Surrogate-model predictions

According to ML-estimated r2SCAN+rVV10, a Fm-3m Ag (110)/Cmcm CaPtO3 (001) junction (remark: this method failed a lab check: work of separation) has a work of interfacial separation of 1.7 J m-2.

At the ML-estimated r2SCAN+rVV10 level, Zr(0001) on Mo5Si3(101) (W5Si3 structure) (remark: this method has passed no lab check, and failed one on pairs that react) shows a work of separation (WoS) of 4.4 J m-2.